# Learned estimates of DFT results (not simulated directly)

ML-r2SCAN meta-GGA run on Hf₃In₂N₂ (C2/m), neutral hafnium vacancy, Hf-rich growth conditions finished: defect formation enthalpy ΔHf = 2.72 eV
ML-r2SCAN meta-GGA run on Ca₂Ga₃Si (Pmm2), neutral silicon vacancy, Si-rich growth conditions finished: defect formation enthalpy ΔHf = 1.78 eV
ML-r2SCAN meta-GGA run on ZnInGaO4 (R3m), neutral O vacancy, O-rich finished: defect formation enthalpy ΔHf = 4.39 eV
ML-r2SCAN meta-GGA run on Dy₃Cu₇Si₄ (C2/m), neutral dysprosium vacancy, Dy-rich growth conditions finished: defect formation enthalpy ΔHf = 3.71 eV
ML-r2SCAN meta-GGA run on Ba₁₁La₁₀Ga₆P₁₂Ru₆ (P2₁), neutral phosphorus vacancy, P-rich growth conditions finished: defect formation enthalpy ΔHf = 3.71 eV
ML-r2SCAN meta-GGA run on Cs₂NiO₄ (Pnma), neutral oxygen vacancy, O-rich growth conditions finished: defect formation enthalpy ΔHf = 0.47 eV
ML-r2SCAN meta-GGA run on Co₂CrGa Heusler alloy, neutral cobalt vacancy, Co-rich growth conditions finished: defect formation enthalpy ΔHf = 1.25 eV
ML-r2SCAN+rVV10 run on MgCdSe₂ (R3m), neutral cadmium vacancy, Cd-rich growth conditions finished: defect formation enthalpy ΔHf = 4.07 eV
ML-r2SCAN meta-GGA run on Nb2Mo2O11 (C2/m), neutral O vacancy, O-rich finished: defect formation enthalpy ΔHf = 2.90 eV
ML-r2SCAN meta-GGA run on Cu₂SiInSe₄ (I4̄), neutral selenium vacancy, Se-rich growth conditions finished: defect formation enthalpy ΔHf = 1.98 eV
ML-r2SCAN+rVV10 run on Sr₂InBiAs (P2₁/m), neutral arsenic vacancy, As-rich growth conditions finished: defect formation enthalpy ΔHf = 2.13 eV
ML-r2SCAN+U run on SrCaVAs₂Ru₂O₁₄ (P1̄), neutral strontium vacancy, Sr-rich growth conditions finished: defect formation enthalpy ΔHf = 9.06 eV
ML-r2SCAN meta-GGA run on ZnAl₅As₆ (P2/c), neutral arsenic vacancy, As-rich growth conditions finished: defect formation enthalpy ΔHf = 1.72 eV
ML-r2SCAN meta-GGA run on Na2NiSiO4 (Pmn21), neutral O vacancy, O-rich finished: defect formation enthalpy ΔHf = 5.35 eV
ML-r2SCAN+rVV10 run on TiIn₃SbTe₂S₂ (P1), neutral indium vacancy, In-rich growth conditions finished: defect formation enthalpy ΔHf = 0.70 eV
ML-r2SCAN meta-GGA run on BaMg₉Ag₅Rh₃ (Ibam), neutral magnesium vacancy, Mg-rich growth conditions finished: defect formation enthalpy ΔHf = 1.52 eV